Rough figures, taken from calculations and perturbed at random

approximate HSE gives a C(O)-Ta(Hf) pair in HfO2 (space group Pca21) a (-1/-3) CTL below the CBM of 0.54 eV.
approximate r²SCAN gives Si-vacancy-assisted migration of Si-site Se in SiC (space group P63mc) (4H, q=+1, unpaired electrons: 1) an E_mig within the (0 0 1) plane of 5.95 eV.